Approximate values: calculated results with some random noise added.

The approximate r2SCAN (Ansatz, relaxing) functional places the grain boundary segregation energy per defect for a Σ17(410) grain boundary in Mo with O in hole 1 and O in hole 2 and O for its roomy atom at about -2.32 eV.
If approximate HSE06 (VASP, on a learned potential's structure, coarse mesh) is used for a Σ11(113) GB in Cu with two C interstitials (sites 1 and 3) in a 3× supercell, the resulting grain boundary segregation energy per defect is -1.0 eV.
Method: approximate r2SCAN (VASP, on a learned potential's structure, coarse mesh); property: grain boundary segregation energy per defect; structure: a Σ5(210) Rh grain boundary with B at interstitial site 1 and P at the loose substitutional site; value: about -1.05 eV.
Approximate r2SCAN (Ansatz, on a learned potential's structure, mesh ang: 32) puts the grain boundary segregation energy per defect for a Σ3(112) grain boundary in Mo with O in hole 1 at -1.60 eV.
For a system consisting of a Σ17(410) grain boundary in Cu with C in hole 1 and C in hole 2 and C in hole 3 and C for its roomy atom, the approximate r2SCAN meta-GGA grain boundary segregation energy per defect is about -0.90 eV.
Using approximate r2SCAN (Ansatz, on a learned potential's structure, coarse mesh), we find that the grain boundary segregation energy per defect for a (11-22) ruthenium grain boundary with carbon atoms occupying interstices 2 and 3 is about -0.80 eV.
Checked the approximate r2SCAN (VASP, on a learned potential's structure, cutoff ev: 450, mesh ang: 32) grain boundary segregation energy per defect for the second variant of the Σ13(510) copper grain boundary with the atoms at the roomy site and the tight site removed and got -0.83 eV.
Here the grain boundary segregation energy per defect for a (10-11) GB in Ru with Cl substituting for Ru at the site of small Voronoi volume is given by approximate r2SCAN meta-GGA as -2.1 eV.
The approximate HSE06 (Ansatz, on a learned potential's structure, coarse mesh) grain boundary segregation energy per defect for a (10-11) grain boundary in Ru with C in hole 3, in a 2-fold cell is 0.01 eV.
Here the grain boundary segregation energy per defect for a Σ7(123) grain boundary in Mo, second form, with C for its tight atom is given by approximate r2SCAN (VASP, on a learned potential's structure, cutoff ev: 450, mesh ang: 32, semicore: True) as about -2.87 eV.
The predicted grain boundary segregation energy per defect for the Ru (11-23) GB with S_i (site 1) + S_i (site 2) + Ru vacancy (loose site) + C_Ru (tight site), using approximate r2SCAN meta-GGA, is about -1.38 eV.
The approximate r2SCAN meta-GGA data give the grain boundary segregation energy per defect for a (10-13) GB in Ru with C occupying interstitial site 1 and S substituting for Ru at the expanded site as about -1.28 eV.
The table lists the approximate LDA (VASP, on a learned potential's structure) grain boundary segregation energy per defect for a Σ13(320) grain boundary in rhodium with nitrogen replacing the host atom at the compressed site as about 0.49 eV.
The approximate r2SCAN (Ansatz, relaxing) grain boundary segregation energy per defect for W Σ3(112) GB + C (interstitial, site 1) is about -1.59 eV.
